Approximate values: calculated results with some random noise added.

With the approximate HSE06 + spin-orbit coupling functional, the electron SBH shift for Sb for Si in plane 5 (site 1, with 4 Si as neighbours) at a contact of amorphous Mo0.33Si0.67 on Si, sample 3 works out to -1.31 eV.
Next is Ge diffusing interstitially in CaF₂ (Fm3̄m, fluorite-type, q=0), where approximate r2SCAN puts the migration barrier in all three dimensions at about 1.0 eV.
The table lists the approximate r2SCAN+rVV10 with HSE06 band edges ΔEc (phosphorene relative to HfS₂) for the 2D heterostructure phosphorene/hafnium disulfide as about 1.12 eV.
In the approximate HSE06 description of a C–Si defect pair (C_O–Si_Hf) in monoclinic HfO₂ (P2₁/c) (remark: some electrons of Si_Hf(-2) may be the host's own), the complex binding energy (positive = bound) for Fermi energy at the conduction band edge is about -0.78 eV.
Approximate r2SCAN (VASP, relaxed, spin orbit: False) predicts the electron SBH shift for In substituting for Si in plane 3 (site 3, 4 Si neighbors) at the a-Ni₀.₅₀Si₀.₅₀/Si interface, sample 3 to be 0.25 eV.
Modelling the Si₀.₅Ge₀.₅/Si(001) heterostructure with an interfacial Ge or Si atom replaced by In (impurity sheet density 1.69×10¹⁴ cm⁻²) (remark: the alloy is an ordered stand-in) with approximate HSE06, one finds that the impurity energy in bulk Si₀.₅Ge₀.₅ relative to bulk silicon is -0.35 eV.
With exchange and correlation described by approximate r2SCAN, the migration barrier in all three dimensions for Mn diffusing interstitially in BN (F4̄3m, zinc-blende, q=0, unpaired electrons: 1) (remark: If the spin changes on the way, to 3 unpaired electrons, the barrier in r2SCAN could be as low as 1.60 eV; If the spin changes on the way, to 3 unpaired electrons, the barrier in HSE06 could be as low as 1.38 eV) is 2.3 eV.
The approximate HSE06 result for the (-/3-) defect level below the bottom of the conduction band of a Ga–vacancy defect pair (Ga_In–V_In) in bixbyite In₂O₃ is about 0.71 eV.
The entry for Ia-3 Lu2O3(110) on Ia-3 Y2O3(110) records the approximate r2SCAN+rVV10 with HSE06 band edges ΔEc (Lu₂O₃ relative to Y₂O₃) as about 0.16 eV.
The approximate r2SCAN data give the complex binding energy (positive = bound) for F_O⁺ + S_O⁰ ⇌ (F_O–S_O)⁺ for F on O's site next to S on O's site in β-Ga2O3 (C2/m) as -0.23 eV.
According to approximate PBE0, the complex binding energy (positive = bound) for B_Mg⁺ + N_O⁻ ⇌ (B_Mg–N_O)⁰ for a B–N defect pair (B_Mg–N_O) in rock salt MgO equals 2.14 eV.
The approximate dielectric-dependent hybrid + spin-orbit coupling ΔEv (PbTiO₃ relative to LaGaO₃) for a lead titanate/lanthanum gallate heterostructure on a (001) LaGaO₃ substrate is about 1.01 eV.
The table lists the approximate HSE06 dopant energy at the interface relative to that in bulk Si₀.₅Ge₀.₅ for the Si₀.₅Ge₀.₅/Si(110) heterostructure with an interfacial Ge or Si atom replaced by S (impurity sheet density 1.19×10¹⁴ cm⁻²) (remark: the alloy is an ordered stand-in) as 0.01 eV.
Using approximate HSE06, we find that the migration barrier in all three dimensions for diffusion of the Cl_O-V_O complex in Y₃Al₅O₁₂ (Ia3̄d, garnet, q=+1) (remark: At the highest saddle the closed shell isn't the lowest electronic state) is 3.96 eV.
In the approximate r2SCAN+rVV10 description of a film of orthorhombic BeO₂H₂(101) on rhombohedral iron borate (0001), the interfacial work of separation is about 0.9 J m⁻².
